{"compound": "Li2MgHf2N4", "space_group": "#166", "system": "(10-17) face, from the bulk band edges", "method": "ML-r2SCAN meta-GGA", "ionization energy [eV]": 3.94}
{"compound": "BaPtS3", "space_group": "#194", "system": "(0001) face", "method": "ML-r²SCAN+rVV10", "ionization energy [eV]": 4.58}